Learned estimates of DFT results for possibly hypothetical materials (not calculations)

tetragonal Os5Pt2In [I4/mcm, tetragonal] was studied in ML-DFT (r2SCAN), where its plasma frequency equals 3.8 eV.
Within ML-DFT (r2SCAN), Ca3Ag4Al2 [C2/m] is found to have a plasma frequency of 4.0 eV.
rhombohedral Ac2PtSe [R-3m, rhombohedral] was studied in ML-r2SCAN+rVV10, where its bulk modulus equals 67 GPa.
tetragonal MgGa2Te2 [I41/amd, tetragonal] was studied in ML-DFT (r2SCAN), where its bulk modulus equals 39 GPa.
Within ML-r2SCAN+rVV10, Nb(110) on AlPO4(10−12) (berlinite structure) (remark: this method failed a lab check) is found to have a work of separation of 1.4 J/m².
Within ML-DFT (r2SCAN), orthorhombic KTbCr2O8 [P212121, orthorhombic] (temperature: 300 K) is found to have an isotopically pure lattice thermal conductivity of 1.0 W/(m K).
Within ML-hybrid DFT (HSE06), a vacant Ag site in monoclinic Ag2B2TeS3 [C2, monoclinic] (remark: further charges may be stable) is found to have a transition level above valence band (0/-1) of 0.1 eV.
Zr (10-10)/TiNiSn (110) was studied in ML-r2SCAN+rVV10 (remark: this method failed a lab check), where its work of separation equals 3.5 J/m².